Estimates, from a fitted model

Each compound, then its ML-estimated bulk modulus [GPa]
TmIrIn₅, 90
GdAl₁₃, 78
Ca₃P₂, 48
K₉BaCo₃O₉, 40
ZrMo₈, 230
OsNi₂, 280
SnSiTe₃, 26
La₂FePO₇, 130
Ge₀.₁₃P₀.₈₇, 31
FeC3N2, 53
Li4Ba3As2.8P1.2, 39
NdAl₃C₃, 160
Al₆Dy₂₀Rh₃Ru₂, 68
Cu(OAg)₂, 90
SrSnIF3, 28
NiO₃, 80
Zr5InBi2, 100
Al₀.₈Co₆.₀₀₄Zn₀.₃₁₆W₀.₈₈, 210
K1.4Na0.6MgC2O6, 56
ZnY₂S₄, 72
TbB₂N₂, 150
CsEuFe₄Sb₄, 39
Na₂MgO₂, 75
hexagonal Na₀.₅₇Li₀.₀₃CoO₂ (P6₃/mmc, No. 194), 90
GeW₂C, 280
Ba₃Be₁₂W₃N₁₆, 130
CdFe₂Te₃, 33
Ho8Hf4Pd, 60
CsZrF5, 21
PTeBr9, 10
tetragonal Co₀.₀₅Ir₀.₉₅O₂ (P4₂/mnm, No. 136), 290
cubic Ti₃N₄ (I4̄3d, No. 220), 250